Estimated by a model fitted to DFT

According to ML-predicted HSE06, magnesium at a hafnium site next to substitutional sulfur on the oxygen sublattice in polar orthorhombic HfO2 (remark: shallow levels aren't counted) has a +4/+2 level, VBM-referenced of 1.6 eV. According to estimated HSE06, the C_i defect immediately neighbouring substitutional Fe on the Al site in α-Al2O3 has a binding energy, neutral complex from neutral partners of 1.38 eV. At the ML-estimated HSE06 level, a nearest-neighbor pair of substitutional Y on the Ge sublattice and P at a Ge site in tetragonal GeO2 shows a binding energy associated with P_Ge(+1) + Y_Ge(0) → P_Ge–Y_Ge(+1) of 0.69 eV. According to ML-r2SCAN, Cd_C + V_C complex carrying total charge 0 in 3C-SiC has a hopping barrier for long-range diffusion of 5.84 eV. According to estimated HSE06, Nb on Zn's site next to a vacancy of O in wurtzite ZnO (P63mc) has a charge-conserving binding energy for Nb_Zn(+2) + v_O(0) → Nb_Zn–v_O(+2) of 0.08 eV. According to ML-predicted HSE06, the Ti_W-H_i pair in 2H-WSe2 (P63/mmc) has a defect-pair binding energy for Ti_W(-1) + H_i(+1) → Ti_W–H_i(0) of 0.65 eV. At the ML-HSE06 level, a complex of Cu on the Ga site and substitutional P on the N sublattice in wurtzite GaN shows a charge-neutral pair binding energy of 1.33 eV. At the ML-predicted HSE06 level, La on the Si sublattice and O at an interstitial site side by side in beta-Si3N4 (P63/m) (remark: shallow levels aren't counted) shows a E(0/-1) − E_VBM of 1.39 eV. At the ML-estimated HSE06 level, Fe on Zr's site next to Hf on Zr's site in monoclinic ZrO2 shows a neutral complex dissociation energy of 0.03 eV. At the ML-HSE06 level, K_i with charge +1 in BN (zinc-blende) shows a migration energy of 1.79 eV. At the surrogate HSE06 level, a nearest-neighbor pair of an extra, interstitial copper atom and germanium in place of one gallium atom in monoclinic Ga2O3 (remark: shallow levels aren't counted) shows a ε(+3/+2) referenced to the valence band edge of 1.46 eV. According to ML-HSE06, a complex of a Be atom occupying a Mo site and N substituting for S in 2H-MoS2 (P63/mmc) has a binding energy, neutral complex from neutral partners of 0.38 eV. At the surrogate HSE06 level, a nearest-neighbor pair of an extra, interstitial Cu atom and Al substituting for Ge in Ge-I shows a charge-neutral pair binding energy of 1.17 eV. According to surrogate HSE06, the 1NN complex of Y occupying one Cu site with Sn occupying one Cu site in cuprite Cu2O (remark: shallow levels aren't counted) has a location of ε(+2/+1) above the valence band edge of 0.8 eV. At the ML-estimated HSE06 level, a nearest-neighbor pair of substitutional fluorine on the oxygen sublattice and a Ca_Ti substitution in tetragonal SrTiO3 (I4/mcm) shows a neutral binding energy of 2.57 eV. According to ML-predicted HSE06, the Lu_Si-N_O complex in orthorhombic Si2N2O has a pair binding energy for a Fermi level at the conduction band's bottom of -1.29 eV. According to ML-estimated HSE06, a complex of Ge replacing a Zr atom and interstitial C in HfZrO4 (Pc) (an ordered alloy) (remark: shallow levels aren't counted) has a transition level above valence band (0/-2) of 3.76 eV. According to ML-HSE06, the nearest-neighbour configuration of a single Be atom replacing Si and one S atom in place of a host O atom in α-quartz SiO2 (P3221) (remark: shallow levels aren't counted) has a position of the -1/-2 level above the VBM of 4.65 eV. At the ML-estimated HSE06 level, As occupying one O site adjacent to Si on the Be sublattice in wurtzite BeO shows a binding energy associated with As_O(-1) + Si_Be(+2) → As_O–Si_Be(+1) of 2.89 eV. According to ML-HSE06, the Mg_Ga-Na_Ga complex in zinc-blende GaAs has a complex binding energy, Mg_Ga(-1) + Na_Ga(0) + h⁺ → Mg_Ga–Na_Ga(0) of 0.33 eV. At the ML-estimated HSE06 level, the Co_i defect as a nearest neighbour of Bi occupying one Si site in diamond cubic Si shows a binding energy at E_F = the valence band's top of -0.42 eV. At the surrogate HSE06 level, chlorine on the phosphorus site paired with the phosphorus vacancy in zinc-blende GaP (F-43m) (remark: shallow levels aren't counted) shows a distance of the +3/+1 level below the conduction band of 1.85 eV. At the ML-predicted HSE06 level, one Si atom in place of a host C atom as a nearest neighbour of the N_C substitutional defect in diamond (remark: shallow levels aren't counted) shows a ε(+1/0) referenced to the valence band edge of 3.58 eV. According to ML-predicted HSE06, one I atom in place of a host O atom as a nearest neighbour of W substituting for Sn in α-SnO (P4/nmm) has a binding energy of the complex formed via I_O(+1) + W_Sn(0) → I_O–W_Sn(+1) of 0.25 eV. At the ML-predicted r2SCAN level, Si-site Mn with an adjacent Si vacancy in NiSi2 (Fm-3m) (fluorite-type) shows a hopping barrier for long-range diffusion of 1.85 eV. According to ML-estimated HSE06, a single Hf atom replacing La in the first coordination shell of substitutional S on the O site in rhombohedral LaAlO3 (R-3c) has a binding energy of the +7 complex of -0.03 eV. At the surrogate r2SCAN level, the Pd_Pt-V_Pt pair in Pt (Fm-3m) (fcc) shows a hopping barrier for long-range diffusion of 1.45 eV. At the ML-predicted HSE06 level, one Si atom in place of a host O atom adjacent to one F atom in an interstitial position in bixbyite In2O3 shows a pair binding energy (Si_O(+2) + F_i(-1) → Si_O–F_i(+1)) of 1.54 eV. At the ML-predicted HSE06 level, the Sc-on-Al substitution in the first coordination shell of Ta substituting for Al in wurtzite AlN shows a charge-neutral pair binding energy of 0.42 eV. At the ML-predicted HSE06 level, the Mo-on-Si substitution paired with one Cl atom in place of a host O atom at nearest-neighbour distance in HfSiO4 (I41/amd) (remark: shallow levels aren't counted) shows a +3/+2 thermodynamic level (from VBM) of 2.61 eV. According to ML-predicted HSE06, a nearest-neighbor pair of Y on the In site and Sc substituting for In in InGaZnO4 (P2/m) (an ordered alloy) has a binding energy (positive if they attract) (Fermi level at the conduction band's bottom) of 0.1 eV.